## LaNi2Zn (Pmmn)
ML-r2SCAN results
B_0: 85 GPa